Q: What does ML-r2SCAN give for Ti3Pd on top of ZrO2, with 4.5 interfacial O atoms per nm² (remark: a learned potential made the glass)?
A: The unrelaxed interfacial separation energy per unit area is 4.13 J m-2.

Q: What does ML-r2SCAN give for LaYIrPd (F-43m, No. 216)?
A: The B_0 is 103 GPa.

Q: What does ML-r2SCAN+rVV10 give for SrMoO4(001) covered by Rb2ZnCl4(010) (remark: this method failed a lab check)?
A: The work of interfacial separation is 0.50 J m-2.

Q: What does ML-r2SCAN with HSE06 band edges give for the interface between TiSi and ZnSe(110) (remark: this method failed a lab check)?
A: The electron barrier height is 0.73 eV.

Q: What does ML-r2SCAN with HSE06 band edges give for Ba incorporated on the K sublattice (BaK) in FrK5F6 (C2/m, No. 12) (in the growth that favours it most) (remark: further charges may be stable)?
A: The midgap formation energy is -1.63 eV.

Task: estimate the ML-r2SCAN+rVV10 result for a Mg(10-10) contact to GaTe monolayer.
Answer: unrelaxed separation energy per unit area 0.32 J m-2

Q: What does ML-r2SCAN give for La2ScIn2 (P-3m1, No. 164)?
A: The formation enthalpy is -0.46 eV per atom.

Task: estimate the ML-r2SCAN result for Br2RuPd (Fm-3m).
Answer: free-carrier plasma frequency 2.75 eV

Q: What does ML-HSE06 give for Nb on W's site in WSeS (P63mc) (remark: further charges may be stable)?
A: The (-1/0) defect level above the top of the valence band is 0.08 eV.

Task: estimate the ML-r2SCAN on a learned potential's paths result for Sr vacancy diffusion in sodium strontium orthoborate (P21/c, No. 14) (ion charge: 2, path: the easiest).
Answer: migration barrier E_m 1.68 eV

Task: estimate the ML-r2SCAN+rVV10 with HSE06 band edges result for the Ba2TiSi2O8(110)/Cu2HgSiS4(110) heterojunction.
Answer: valence band lineup (Ba2TiSi2O8 measured from Cu2HgSiS4) -2.75 eV

Q: What does ML-r2SCAN give for a (010) slab of LiGaTi2N4 (Pmn21, No. 31)?
A: The E_vac − E_VBM is 5.26 eV.

Task: estimate the ML-PBEsol result for TaV2N (P4/nmm, No. 129).
Answer: estimated E_gap 0.00 eV

Q: What does ML-r2SCAN+rVV10 give for a (20-3) slab of ZnMo3Te6 (C2/m, No. 12)?
A: The E_vac − E_VBM is 4.85 eV.

Task: estimate the ML-r2SCAN result for Ni3Mo on top of SiO2 (remark: a learned potential made the glass).
Answer: unrelaxed interfacial separation energy per unit area 0.72 J m-2

Task: estimate the ML-r2SCAN+rVV10 on a learned potential's paths result for Sn interstitial migration in Rb2Sn2Te3 (C2/c, No. 15) (ion charge: 1, path: the easiest).
Answer: migration barrier E_m 0.38 eV